Machine-learning estimates, not calculations

formula; theory; remark; result
hexagonal Ru7B3(11-20) grown on orthorhombic PbBr2(101); estimated r2SCAN+rVV10; this method failed a lab check: work of separation; work of interfacial separation 1.36 J m⁻²
orthorhombic TiSi(001) grown on anti-K2NiF4-type Ca4P2O(110); estimated r2SCAN+rVV10; this method failed a lab check: work of separation; work of interfacial separation 1.05 J m⁻²
CsCl-type HoMg(100) grown on cubic C(100); estimated r2SCAN+rVV10; this method failed a lab check: work of separation; work of interfacial separation 4.93 J m⁻²
monoclinic HfSe3(001) grown on tetragonal MgF2(110); estimated r2SCAN+rVV10; -; work of interfacial separation 0.22 J m⁻²
face-centered cubic Th(111) grown on cubic HfO2(111); estimated r2SCAN+rVV10; this method failed a lab check: work of separation; work of interfacial separation 1.94 J m⁻²
face-centered cubic Rh(110) grown on rhombohedral BaNiF6(10-10); estimated r2SCAN+rVV10; this method failed a lab check: work of separation; work of interfacial separation 1.37 J m⁻²
Pnma NiSi(011) on Pm-3m SrTl(100); estimated r2SCAN+rVV10; -; work of interfacial separation 2.16 J m⁻²
tetragonal Ta2Si(112) grown on ζ-Fe2N-type V2C(010); estimated r2SCAN+rVV10; -; work of interfacial separation 5.55 J m⁻²
Ru(0001) on BN(110) (zinc blende structure); estimated r2SCAN+rVV10; this method failed its lab check; work of separation (WoS) 2.07 J m⁻²
Co(0001) on Sr-ended SrVO3(001) (cubic perovskite structure); estimated r2SCAN+rVV10; this method has passed no lab check, and failed one on pairs that react; work of separation (WoS) 1.26 J m⁻²
P6222 CrSi2(10-10) on Fd-3m C(110); estimated r2SCAN+rVV10; -; work of interfacial separation 4.54 J m⁻²
cubic BaF2(110) grown on t-ZrO2(100); estimated r2SCAN+rVV10; -; work of interfacial separation 0.97 J m⁻²